Surrogate-model predictions (not calculations)

When GaMoFeRu3InSn [P4/nmm] is calculated with ML-PBEsol, the K_0 is 208 GPa.
We ran ML-r2SCAN+rVV10 on InYO3 [P6_3/mmc] and found that its K_0 is 164 GPa.
When Mg8MnInSe [C2/m] is calculated with ML-r2SCAN, the K_0 is 44 GPa.
We ran ML-r2SCAN on Rb4Na2InBiH12 [Pnma] and found that its K_0 is 15 GPa.